These calculated values have been blurred a little, so none is exact

At the approximate HSE06 level, a Hf_Si-Al_Si pair in α-quartz SiO₂ (#154) shows a transition level ε(0/-) measured from the VBM of 1.77 eV.
According to approximate HSE06, N on O's site next to Si on Al's site in θ-Al2O3 (C2/m) has a binding energy (neutral pair from neutral constituents, positive means attraction) of 4.93 eV.
According to approximate HSE06, a Li_Ga-Al_Ga pair in monoclinic Ga₂O₃ has a transition level ε(+/0) measured from the VBM of 1.88 eV.
According to approximate HSE06, a V_Si-S_Si pair in Si-I has a binding energy (S_Si• + V_Si′ -> (S_Si-V_Si)×, positive means attraction) of 2.35 eV.
At the approximate HSE06 level, an Oᵢ-B_Si pair in 4H-SiC (#186) (remark: B_Si–O_i(+1) can rearrange into a lower defect; B_Si–O_i can rearrange into a lower defect) shows a transition level ε(+/0) measured from the VBM of 0.67 eV.
According to approximate HSE06, a V_Mo-C_S pair in molybdenite (MoS₂) (#194) (remark: C_S–v_Mo can rearrange into a lower defect) has a transition level ε(0/-) measured from the VBM of 0.69 eV.
At the approximate HSE06 level, a Hf_Zr-C_O pair in monoclinic ZrO₂ (remark: C_O–Hf_Zr(+6) may not be converged) shows a transition level ε(6+/4+) measured from the VBM of 2.63 eV.
According to approximate r2SCAN, Cr migration by the vacancy mechanism in TiN (Fm-3m) (rock-salt, on Ti's site, paired with a vacancy of Ti) (remark: The lowest form has the vacancy as far from the guest as the definition allows, so they may repel, and be kept together only by the definition) has an Em (3D) of 4.01 eV.
At the approximate HSE06 level, a Zn_Ga-Zn_Ga pair in monoclinic indium gallium zinc oxide InGaZnO₄ (#10) (alloy in an ordered configuration) shows a binding energy (neutral pair from neutral constituents, positive means attraction) of 0.11 eV.
At the approximate HSE06 level, a Hᵢ-Y_Hf pair in ferroelectric orthorhombic HfO₂ shows a transition level ε(0/2-) measured from the VBM of 4.39 eV.
According to approximate HSE06, P on Se's site next to P on Se's site in 2H-WSe2 (P63/mmc) (remark: P_Se–P_Se(0) has its parts in two layers) has a binding energy (neutral pair from neutral constituents, positive means attraction) of 0.29 eV.
According to approximate r2SCAN, diffusion of beryllium-site scandium via beryllium vacancies in wurtzite BeO (singly negative) has an energy barrier for migration within the (0 0 1) plane of 2.38 eV.
According to approximate HSE06, a Hf_Y-F_O pair in cubic Y₂O₃ (#206) has a transition level ε(-/2-) measured down from the CBM of -0.13 eV.
At the approximate HSE06 level, a V_As-Zn_Ga pair in cubic GaAs (remark: the host may rearrange around Zn_Ga–v_As(-2); v_As can rearrange into a lower defect) shows a binding energy (Zn_Ga′ + V_As′ -> (Zn_Ga-V_As)′′, positive means attraction) of -0.04 eV.
At the approximate HSE06 level, a Si_Ga-As_N pair in wurtzite GaN shows a binding energy (As_N× + Si_Ga• -> (As_N-Si_Ga)•, positive means attraction) of -0.14 eV.
According to approximate HSE06, an In_Ge-B_Ge pair in diamond-cubic Ge (#227) has a binding energy (neutral pair from neutral constituents, positive means attraction) of -0.22 eV.
At the approximate HSE06 level, Sn on In's site next to W on In's site in bixbyite In2O3 (Ia-3) shows a binding energy (neutral pair from neutral constituents, positive means attraction) of -0.48 eV.
According to approximate HSE06, interstitial ruthenium diffusion in ordered zinc-blende GaInAs₂ (singly positive, unpaired electrons: 1) (remark: The search reached its limit of time before it had tried every likely hop, so a lower path is likelier than usual) has an energy barrier for migration within the (0 0 1) plane of 0.53 eV.
At the approximate HSE06 level, N on O's site next to O on N's site in Si2N2O (Cmc21) shows a binding energy (N_O× + O_N• -> (N_O-O_N)•, positive means attraction) of -0.04 eV.
According to approximate r2SCAN, diffusion of arsenic-site phosphorus via arsenic vacancies in zinc-blende BAs (singly negative, unpaired electrons: 2) (remark: In r2SCAN the search met a form with two or more host atoms on other elements' sites, 4.1 eV under the path's top) has an Em (3D) of 6.73 eV.
At the approximate HSE06 level, O on N's site next to O on N's site in beta-Si3N4 (P63/m) (remark: the host may rearrange around O_N–O_N(-2); the host may rearrange around O_N(-1)) shows a binding energy (O_N′ + O_N′ -> (O_N-O_N)′′, positive means attraction) of 0.77 eV.
According to approximate HSE06, Mg on Hf's site next to W on Hf's site in HfZrO4 (Pc) (an ordered alloy) (remark: the host may rearrange around Mg_Hf–W_Hf(+2); the host may rearrange around Mg_Hf(0)) has a binding energy (Mg_Hf× + W_Hf•• -> (Mg_Hf-W_Hf)••, positive means attraction) of 0.03 eV.
At the approximate HSE06 level, Ga on Si's site next to P on Si's site in zinc-blende SiGe (F-43m) (an ordered alloy) (remark: Ga_Si–P_Si(0) can rearrange into a lower defect; P_Si(+1) can rearrange into a lower defect) shows a binding energy (n-type limit, EF = Ec, positive means attraction) of 0.13 eV.
According to approximate HSE06, F on O's site next to Si on Hf's site in HfSiO4 (I41/amd) (remark: the host may rearrange around Si_Hf(+2)) has a binding energy (p-type limit, EF = Ev, positive means attraction) of 0.5 eV.